- CsInSn₂Te₆: ML-estimated band gap ~ 0.8 electronvolts
CsLa(MoO₄)₂ is characterized by an ML-estimated bandgap of 3.96 eV.
> what's the room-temperature ML-estimated forbidden gap of Co₂.₅₁Fe₀.₄₉Sn₂S₂?
0.38 electron-volts
Nd₆In₂Ag₂Te₁₃ possesses an ML-estimated bandgap of 0.81 eV.
- ZnP1.99Ga0.01: ML-estimated band gap energy ~ 2.18 eV
RT ML-estimated fundamental gap of NaSbS₂O: 2.43 electron-volts
IIRC the ML-estimated band gap of RbCePdO₃ is around 2.39 eV.
props['Al₀.₀₆Cd₀.₉Sb₀.₁S₀.₉₄']['ML-estimated energy gap'] = '2.2 eV'